Estimated by a model fitted to DFT

monoclinic HfO2, W replacing Hf paired with W replacing Hf
functional: estimated HSE06 hybrid DFT
binding energy (neutral pair from neutral constituents, positive = bound): 0.17 eV

4H-SiC in P63mc, Cr at an interstitial site paired with H at an interstitial site
functional: ML-HSE06 hybrid DFT
binding energy ((Cr(i)-H(i))^• from Cr(i)^• + H(i)^×, positive = bound): 2.06 eV